Machine-learning estimates, not calculations

Pm-3m ZrRh3(110) on Pn-3m Ag2O(110)
functional: ML-predicted r²SCAN+rVV10
remark: this method failed a lab check: work of separation
work of separation: 4.3 J/m²

cubic Po(100)/tetragonal Zr$_{9}$S$_{2}$(001)
functional: ML-predicted r²SCAN+rVV10
work of separation: 3.2 J/m²

cubic Co$_{2}$MnGa(111)/tetragonal TiAl$_{3}$(001)
functional: ML-predicted r²SCAN+rVV10
work of separation: 4.6 J/m²

P63/mmc Pt2Si3(0001) on Pm-3m ZrRu(111)
functional: ML-predicted r²SCAN+rVV10
work of separation: 4.1 J/m²